Machine-learning estimates for possibly hypothetical materials

formula, space group, functional, surface formation energy [J/m2]
tetragonal YGa2Pb(111), P4/mmm, ML-r2SCAN, 0.57